Machine-learning estimates:

Q: What does ML-r2SCAN+U give for CaV3O5 [P21/m, No. 11]?
A: The d(log moment)/d(log volume) is 0.3.

Task: estimate the ML-DFT (r2SCAN) result for KSc2Te4 [P2/m].
Answer: interband contribution to ε2 at 0.5 eV 3.7

Q: What does ML-r2SCAN + spin-orbit coupling give for K2Sn2Ti2O7 [P-3]?
A: The spin-splitting parameter α of the valence band is 0.000 eV Å.

Task: estimate the ML-r2SCAN + spin-orbit coupling result for C16H15Cl3O5 [P-1, No. 2].
Answer: r2SCAN-calculated gap including spin-orbit effects 3.2 eV

Q: What does ML-r2SCAN with HSE06's shift give for non-crystalline ZnO/WO3-doped In2O3 (15.8 mol% ZnO and 8.8 mol% WO3) (remark: a learned potential made the glass; this method failed a lab check)?
A: The refractive index n at λ = 633 nm is 2.14.

Task: estimate the ML-r2SCAN+U result for Li3FeO4 [P2/c, No. 13].
Answer: CB1–CB2 separation within the CBM spin channel 0.0 eV

Task: estimate the ML-DFT (r2SCAN) result for HoMgCu [R-3m, No. 166] (remark: 4f moments left out).
Answer: current spin polarisation P 0 %

Task: estimate the ML-DFT (r2SCAN) result for MgCoB [P4/nmm, No. 129].
Answer: small-sphere absorption in water over the 700–1350 nm range 5.1 μm²/μm³